ML-HSE06 predicts that an iridium antisite on the fluorine site in CaAgIrF6 (P-31c, #163) (remark: further charges may be stable) has a charge-state transition level (1-/0) referenced to the VBM of 2.18 eV.

ML-RPBE predicts that the (20-21) surface of ErNi4Si (P6/mmm) has a DFT-RPBE adsorption energy E_ads of N of -0.65 eV.

ML-r²SCAN+U predicts that CaAlGaTeO6 (P4/nmm) has an E_f of -2.37 eV per atom.

ML-r2SCAN predicts that the PrCr2GeB(20-1) surface (C2/m, #12) has a r²SCAN ΔE_ads(N) of -1.48 eV.

ML-HSE06 predicts that NaAgS (P4/mmm, #123) has a predicted bandgap of 1.65 eV.

ML-HSE06 gives C2H9InNO7P2 (P-1, #2) a predicted bandgap of 6.37 eV.

ML-r²SCAN+rVV10 gives bilayer TiTeS (remark: this method failed a lab check) a work of separation of 0.319 J m⁻².

ML-r2SCAN predicts that BaNb3Ir4W9N6 (Pm-3m, #221) has a shear modulus G of 159 GPa.

ML-PBEsol gives the TlNb3O8(0001) surface (R-3m, #166) an ionization potential (IP) of 6.40 eV.

ML-r²SCAN+rVV10 with HSE06 band edges gives P3121 GeO2 (10-11)/Pnma Mg2Si (001) a ΔE_v (GeO2 relative to Mg2Si) of -4.74 eV.

ML-r2SCAN predicts that Mg2AgGa5 (I4/mmm) has a predicted bandgap of 0.00 eV.

ML-r²SCAN and r²SCAN+rVV10 gives BiS5 (C2/m, #12) an ε_inf of 9.9.

ML-r2SCAN predicts that Hf6In3Bi4PC4 (R-3m, #166) has a shear modulus G of 30.2 GPa.

ML-r²SCAN with HSE06 band edges predicts that tungsten replacing niobium in Bi3NbO7 (P-1, #2) (remark: further charges may be stable) has a charge-state transition level (0/1+) referenced to the VBM of 2.70 eV.

ML-HSE06 + spin-orbit coupling predicts that the junction between Al0.8125Ga0.1875As0.0625Sb0.9375 and Al0.9375Ga0.0625Sb on In0.875Al0.125As(001) (remark: this method failed a lab check) has a ΔE_v (Al0.8125Ga0.1875As0.0625Sb0.9375 relative to Al0.9375Ga0.0625Sb) of 0.01 eV.

ML-r²SCAN+rVV10 predicts that melt-quenched amorphous hafnium niobium tantalum strontium oxide (Hf0.38Nb0.24Ta0.21Sr0.17O2.055) (remark: a learned potential made the glass) has a formation energy relative to the pure elements of -3.32 eV per atom.

ML-r2SCAN gives Mg5Bi4RuRh2O17 (P21/c, #14) a shear modulus G of 68 GPa.

ML-r2SCAN predicts that the ZrRu2/β-Ga2O3 (010) interface has an interfacial energy σ of -0.01 J m⁻².

ML-r²SCAN with HSE06's shift predicts that amorphous Sn3Se80Te17 (remark: a learned potential made the glass; this method failed a lab check) has a predicted Tauc bandgap E_g of 1.05 eV.

ML-r2SCAN gives TaTi5 (Cmmm, #65) a predicted bandgap of 0.00 eV.

ML-r²SCAN with hybrid band edges gives amorphous La0.7P0.3O1.8 on 4H-SiC (remark: a learned potential made the glass; this method failed a lab check) an electron tunneling barrier of 1.64 eV.

an ML model of a dielectric-dependent hybrid + spin-orbit coupling predicts that KTa0.25Sb0.75O3/KTa0.75Sb0.25O3 on AgNbO3(001) (remark: this method failed a lab check) has a ΔE_v (KTa0.25Sb0.75O3 relative to KTa0.75Sb0.25O3) of -0.12 eV.

ML-r²SCAN and HSE06 gives AgCdAlTe3 (C222) a static k value of 9.5.

ML-r2SCAN gives amorphous Sb87Y7Ta6 oxide (remark: a learned potential made the glass) an energy of formation (E_form) of -1.93 eV per atom.

an ML model of the study of a defect (r²SCAN, against HSE06's band edges) gives N on O's site in SiO2 (Pnma) (remark: further charges may be stable) a ΔE_f of the defect at midgap under optimal growth conditions for its formation of 1.90 eV.

ML-r2SCAN gives the TiCoIrGa(001) surface (I-4m2, #119) a surface energy per unit area of 2.60 J m⁻².

ML-r2SCAN gives a dilute Nb solute in Al (Fm-3m) a solution energy relative to the elemental solute of -1.10 eV.

ML-r²SCAN+rVV10 gives amorphous La96Ge4 oxide (remark: a learned potential made the glass) a density of 6.16 g/cm^3.

ML-r²SCAN+rVV10 gives Rh(001) on C-ended Ti3AlC(111) (antiperovskite structure) (remark: this method failed a lab check) a work of separation of 5.73 J m⁻².

ML-r2SCAN predicts that Y6InB3RuC (P2/m, #10) has a B_0 of 83 GPa.

ML-r2SCAN predicts that the (101) surface of LaOsO4 (P21/c) has an ionization potential (IP) of 4.88 eV.

ML-HSE06 gives N on O's site in MgTi2O2(PO4)2 (P21/c) (remark: further charges may be stable) a charge-state transition level (1-/0) referenced to the VBM of 2.28 eV.